Machine-learning estimates, not calculations

Crystal & Theory & Remark & W$_{sep}$ [J/m²] \\
\hline
Pm-3m LaPd3(111) on P63/mmc Ta2GaC(0001) & ML-estimated r2SCAN+rVV10 & - & 3.9 \\
W$_{2}$C (101)/AlNbO$_{4}$ (001) junction & ML-estimated r2SCAN+rVV10 & this method failed a lab check: work of separation & 1.3 \\
CoPt (001)/Ge$_{2}$Sb$_{2}$Te$_{5}$ (0001) junction & ML-estimated r2SCAN+rVV10 & this method failed a lab check: work of separation & 1.9 \\
Nb$_{3}$Ge (111)/Nb (111) junction & ML-estimated r2SCAN+rVV10 & - & 4.1 \\
Bi$_{2}$S$_{3}$ (100)/ErAuSn (110) junction & ML-estimated r2SCAN+rVV10 & - & 1.4 \\
Th (100)/Mo$_{5}$Ge$_{3}$ (100) junction & ML-estimated r2SCAN+rVV10 & - & 2.9 \\
Pm-3m SmRh(110) on R-3c Ni3C(01-12) & ML-estimated r2SCAN+rVV10 & - & 3.5 \\
ScSb (100)/Ta (111) junction & ML-estimated r2SCAN+rVV10 & - & 2.3 \\